Values estimated by a neural network for known or invented materials (not first-principles results)

ML-r2SCAN predicts that tetragonal scandium orthoarsenate [I4₁/a, no. 88] (remark: without LO-TO splitting) has a maximum zone-center phonon frequency (no LO-TO splitting) of 831 cm^-1.
ML-r2SCAN+U gives trigonal CaMgMnF₆ [P3̄1c, no. 163] (remark: without LO-TO splitting) a maximum zone-center phonon frequency (no LO-TO splitting) of 500 cm^-1.
ML-r2SCAN predicts that monoclinic Sr₂CdWO₆ (remark: without LO-TO splitting) has a maximum zone-center phonon frequency (no LO-TO splitting) of 815 cm^-1.
ML-r2SCAN predicts that triclinic TaCu₆Ge₃SbTe₅O₉ [P1̄, no. 2] (remark: without LO-TO splitting) has a maximum zone-center phonon frequency (no LO-TO splitting) of 793 cm^-1.
ML-r2SCANh predicts that monoclinic ordered PbIn₁.₈₇₅Ga₀.₁₂₅O₅ [Cm, no. 8] (remark: without LO-TO splitting) has a maximum zone-center phonon frequency (no LO-TO splitting) of 680 cm^-1.
ML-r2SCAN gives orthorhombic magnesium tetraborate [Pbam, no. 55] (remark: without LO-TO splitting) a maximum zone-center phonon frequency (no LO-TO splitting) of 1282 cm^-1.
ML-r2SCAN+rVV10 gives tetragonal Cs₂AgYBr₆ [I4/m, no. 87] (remark: without LO-TO splitting) a maximum zone-center phonon frequency (no LO-TO splitting) of 206 cm^-1.
ML-r2SCAN+U predicts that triclinic TlFeP₃O₉ [P1, no. 1] (remark: without LO-TO splitting) has a maximum zone-center phonon frequency (no LO-TO splitting) of 1272 cm^-1.
ML-r2SCAN gives monoclinic sulfur(VI) oxide [P2₁/c, no. 14] (remark: without LO-TO splitting) a maximum zone-center phonon frequency (no LO-TO splitting) of 1479 cm^-1.
ML-r2SCAN+rVV10 predicts that cubic Fr₂PbCl₆ [Fm3̄m, no. 225] (remark: without LO-TO splitting) has a maximum zone-center phonon frequency (no LO-TO splitting) of 270 cm^-1.
ML-r2SCAN predicts that cubic NaBe₄As₃S₁₂ [Im3̄m, no. 229] (remark: without LO-TO splitting) has a maximum zone-center phonon frequency (no LO-TO splitting) of 635 cm^-1.
ML-r2SCAN predicts that tetragonal Sr₃Mg₂Co₂Sn₁₀ [I4/m, no. 87] (remark: without LO-TO splitting) has a maximum zone-center phonon frequency (no LO-TO splitting) of 229 cm^-1.
ML-r2SCANh gives tetragonal RbKUO₄ [I4mm, no. 107] (remark: without LO-TO splitting) a maximum zone-center phonon frequency (no LO-TO splitting) of 691 cm^-1.
ML-r2SCAN gives tetragonal SrRb₂V₄O₁₂ [P4/nbm, no. 125] (remark: without LO-TO splitting) a maximum zone-center phonon frequency (no LO-TO splitting) of 996 cm^-1.
ML-r2SCAN predicts that monoclinic Ra(BF₄)₂ [Cm, no. 8] (remark: without LO-TO splitting) has a maximum zone-center phonon frequency (no LO-TO splitting) of 1168 cm^-1.
ML-r2SCAN gives trigonal LiScHf₂S₆ [P3̄1m, no. 162] (remark: without LO-TO splitting) a maximum zone-center phonon frequency (no LO-TO splitting) of 351 cm^-1.
ML-r2SCAN predicts that Ba8Mn8Pb3Au6O33 [I41/a] (remark: without LO-TO splitting) has a maximum zone-center phonon frequency (no LO-TO splitting) of 706 cm^-1.
ML-r2SCAN gives rhombohedral Cs₂SrNb₆Cl₁₈ [R3̄, no. 148] (remark: without LO-TO splitting) a maximum zone-center phonon frequency (no LO-TO splitting) of 367 cm^-1.
ML-r2SCAN predicts that monoclinic SrP₆N₁₂H₄ [Cm, no. 8] (remark: without LO-TO splitting) has a maximum zone-center phonon frequency (no LO-TO splitting) of 3328 cm^-1.
ML-r2SCAN+rVV10 predicts that cubic Y₂SnS₄ [Fd3̄m, no. 227] (remark: without LO-TO splitting) has a maximum zone-center phonon frequency (no LO-TO splitting) of 308 cm^-1.
ML-r2SCAN predicts that YMg3 [R-3m] (remark: without LO-TO splitting) has a maximum zone-center phonon frequency (no LO-TO splitting) of 270 cm^-1.
ML-r2SCAN predicts that AgCrGeS4 [P-6m2] (remark: without LO-TO splitting) has a maximum zone-center phonon frequency (no LO-TO splitting) of 391 cm^-1.
ML-r2SCAN+U gives trigonal Ni₃Pd₃Rh₄U₂O₁₈ [P3, no. 143] (remark: without LO-TO splitting) a maximum zone-center phonon frequency (no LO-TO splitting) of 684 cm^-1.
ML-r2SCAN+U predicts that ScBi2CrO6 [R3] (remark: without LO-TO splitting) has a maximum zone-center phonon frequency (no LO-TO splitting) of 665 cm^-1.
ML-r2SCAN+U predicts that orthorhombic Na₂Mn₂VAgWO₉ [Pmc2₁, no. 26] (remark: without LO-TO splitting) has a maximum zone-center phonon frequency (no LO-TO splitting) of 913 cm^-1.
ML-r2SCAN+rVV10 predicts that monoclinic barium hydride bromide [P2₁/c, no. 14] (remark: without LO-TO splitting) has a maximum zone-center phonon frequency (no LO-TO splitting) of 992 cm^-1.
ML-r2SCAN+rVV10 gives Tl4CeS4 [C2/m] (remark: without LO-TO splitting) a maximum zone-center phonon frequency (no LO-TO splitting) of 276 cm^-1.
ML-r2SCAN+rVV10 gives Cs15Rb3Te4Pt3S2 [Pbam] (remark: without LO-TO splitting) a maximum zone-center phonon frequency (no LO-TO splitting) of 183 cm^-1.
ML-r2SCAN predicts that orthorhombic Y₃NS₃ [Pnma, no. 62] (remark: without LO-TO splitting) has a maximum zone-center phonon frequency (no LO-TO splitting) of 611 cm^-1.
ML-r2SCAN gives monoclinic Sm₂Hf₂O₅S₂ [P2₁/c, no. 14] (remark: without LO-TO splitting) a maximum zone-center phonon frequency (no LO-TO splitting) of 803 cm^-1.
ML-r2SCAN gives hexagonal CaSr₂In₆O₁₂ [P6̄, no. 174] (remark: without LO-TO splitting) a maximum zone-center phonon frequency (no LO-TO splitting) of 617 cm^-1.
ML-r2SCAN predicts that cubic ZrRu₃ [Pm3̄m, no. 221] (remark: without LO-TO splitting) has a maximum zone-center phonon frequency (no LO-TO splitting) of 202 cm^-1.